Estimates from a network trained on simulations (not calculations)

ML-r2SCAN+U shifted to the HSE06 gap run on MnFe3Mo2(AsO4)6 (R3, No. 146) finished: direct absorption onset at α = 1 μm⁻¹ = 2.25 eV
ML-r2SCAN run on La3Mn4Ge (P4/mmm, No. 123) finished: minimum plasma energy ħω_p = 1.13 eV
ML-r2SCAN+U run on Sr3Ra2Co4FeO15 (P1, No. 1) finished: stiffness coefficient c12 = 66 GPa
ML-r2SCAN+rVV10 run on NdO(OH) (R3m) finished: Young modulus = 94 GPa